ML estimates for possibly hypothetical materials (not first-principles results).

[ML-r2SCAN+rVV10] AgCN2Li3 homobilayer (remark: this method failed a lab check): work of separation = 0.334 J/m²
[ML-r2SCAN+rVV10] CrPdTe3 homobilayer (remark: this method failed a lab check): work of separation = 0.515 J/m²
[ML-r2SCAN+rVV10] bilayer In2Te5 (group 15) (remark: this method failed a lab check): work of separation = 0.283 J/m²
[ML-r2SCAN+rVV10] bilayer MoO2Cl2 (remark: this method failed a lab check): work of separation = 0.199 J/m²
[ML-r2SCAN+rVV10] MnO2 homobilayer (remark: this method failed a lab check): work of separation = 0.371 J/m²
[ML-r2SCAN+rVV10] Pb2Bi2S5 homobilayer (remark: this method failed a lab check): work of separation = 0.286 J/m²
[ML-r2SCAN+rVV10] FeBr3 homobilayer (remark: this method failed a lab check): work of separation = 0.202 J/m²
[ML-r2SCAN+rVV10] Ti2SbSe2 homobilayer (remark: this method failed a lab check): work of separation = 0.391 J/m²
[ML-r2SCAN+rVV10] WFeCl5 homobilayer (remark: this method failed a lab check): work of separation = 0.214 J/m²
[ML-r2SCAN+rVV10] Pt2SbSe2 homobilayer (remark: this method failed a lab check): work of separation = 0.568 J/m²
[ML-r2SCAN+rVV10] CrTe2 homobilayer (remark: this method failed a lab check): work of separation = 0.509 J/m²
[ML-r2SCAN+rVV10] Pt2SbTe2 homobilayer (remark: this method failed a lab check): work of separation = 0.559 J/m²
[ML-r2SCAN+rVV10] bilayer PaI (remark: this method failed a lab check): work of separation = 0.302 J/m²
[ML-r2SCAN+rVV10] bilayer V2FeTe6 (remark: this method failed a lab check): work of separation = 0.368 J/m²
[ML-r2SCAN+rVV10] bilayer Ta2Pd3Te5 (remark: this method failed a lab check): work of separation = 0.355 J/m²
[ML-r2SCAN+rVV10] bilayer Ta2CuS2 in the 1T phase (remark: this method failed a lab check): work of separation = 0.469 J/m²
[ML-r2SCAN+rVV10] PdCl3 homobilayer (remark: this method failed a lab check): work of separation = 0.255 J/m²
[ML-r2SCAN+rVV10] NbSeS homobilayer (remark: this method failed a lab check): work of separation = 0.370 J/m²
[ML-r2SCAN+rVV10] bilayer NiCNSCl(H2O) (remark: this method failed a lab check): work of separation = 0.360 J/m²
[ML-r2SCAN+rVV10] bilayer ZrGeTe4 (remark: this method failed a lab check): work of separation = 0.347 J/m²
[ML-r2SCAN+rVV10] PtS3 homobilayer (remark: this method failed a lab check): work of separation = 0.327 J/m²
[ML-r2SCAN+rVV10] NbNi2Te3 homobilayer (remark: this method failed a lab check): work of separation = 0.357 J/m²
[ML-r2SCAN+rVV10] In2S5 homobilayer (remark: this method failed a lab check): work of separation = 0.380 J/m²
[ML-r2SCAN+rVV10] SbI3 homobilayer (remark: this method failed a lab check): work of separation = 0.192 J/m²
[ML-r2SCAN+rVV10] Pt2TlS3 homobilayer (remark: this method failed a lab check): work of separation = 0.486 J/m²
[ML-r2SCAN+rVV10] Ba(OH)2 homobilayer (remark: this method failed a lab check): work of separation = 0.468 J/m²
[ML-r2SCAN+rVV10] YI3 homobilayer (remark: this method failed a lab check): work of separation = 0.171 J/m²
[ML-r2SCAN+rVV10] Nb3PSe8 homobilayer (remark: this method failed a lab check): work of separation = 0.331 J/m²
[ML-r2SCAN+rVV10] LuTe3 homobilayer (remark: this method failed a lab check): work of separation = 0.391 J/m²
[ML-r2SCAN+rVV10] SnCu2Te4 homobilayer (remark: this method failed a lab check): work of separation = 0.392 J/m²
[ML-r2SCAN+rVV10] bilayer InTe (remark: this method failed a lab check): work of separation = 0.229 J/m²
[ML-r2SCAN+rVV10] GeTe2 homobilayer (remark: this method failed a lab check): work of separation = 0.334 J/m²